The following values are all machine-learning estimates of the named functional's results, rather than calculations or measurements. Some random noise has been added.

Within the ML-HSE06 approximation, the interstitial-to-cluster binding energy for the complex formed when Zr at an interstitial site joins a complex of one vacancy and two Te on adjoining lattice sites in germanium (remark: all defects neutral) takes the value 2.3 eV.
For the pairwise binding energy for one P atom in place of a host Ge atom immediately neighbouring interstitial vanadium in Ge (Fd-3m) (remark: all defects neutral), the ML-HSE06 value is about 1.3 eV.
ML-HSE06 stepwise interstitial binding energy for Ge containing interstitial Cu attached to the vacancy-centred AlV cluster (remark: all defects neutral): 3.06 eV.
When the nearest-neighbour pair of Br substituting for Si and the Co interstitial in silicon is treated with ML-HSE06, the neutral complex binding energy is about 1.7 eV.
The total neutral-cluster binding energy for the As2Te2V cluster in silicon, according to ML-HSE06, is about 9.74 eV.
Applied to the vacancy-dopant cluster Ge2ZnV in silicon, ML-HSE06 gives the total association energy (energy released when the vacancy and all dopants come together, all species neutral) as 3.2 eV.
With exchange and correlation described by ML-HSE06, the pair binding energy for a single Cr interstitial directly beside one Ca atom in place of a host Ge atom in SiGe, ordered as zinc blende (the real alloy is random) (remark: all defects neutral) is 2.62 eV.
At the ML-HSE06 level, the trap binding energy (last interstitial only, all species neutral, positive if trapped) for one B atom in an interstitial position bound to a vacancy whose nearest neighbours include four As in silicon is 3.3 eV.
Property: interstitial detachment energy (cost of moving the added interstitial far from the cluster, all species neutral); system: the complex formed when an extra Cu atom between lattice sites joins a complex of one vacancy and three Sn on adjoining lattice sites in Ge; ML-HSE06 value: 2.2 eV.
Checked the ML-HSE06 defect-pair binding energy (all species neutral, positive for attraction) for Si with interstitial Al sitting right next to one Li atom in an interstitial position and got 0.6 eV.
